Surrogate-model predictions

* monoclinic HfO2 in P21/c, C on the Hf sublattice and one W atom in place of a host Hf atom side by side: ML-HSE06 binding energy (attraction positive) for C_Hf(-2) + W_Hf(-1) → C_Hf–W_Hf(-3) 0.67 eV
* corundum (Al2O3), vacancy on the Al sublattice directly beside substitutional Li on the Al site: ML-estimated HSE06 binding energy (positive if they attract) (Fermi level at the conduction band's bottom) -1.96 eV
* ZrO2 in P42/nmc, migration of interstitial Hf, tetragonal, charge +4: estimated HSE06 migration barrier 2.69 eV
* 4H-SiC, Cl-on-C substitution with a single Sn atom replacing C as its nearest neighbour: ML-estimated HSE06 pair binding energy at total charge -1 0.16 eV